Machine-learning estimates, not calculations

{"formula": "baddeleyite-type hafnium oxide", "case": "lithium dopant on a hafnium site next to an aluminum dopant on a hafnium site", "xc": "surrogate HSE06 hybrid DFT", "binding energy of the complex (neutral defects, isolated defects minus complex) [eV]": 1.38}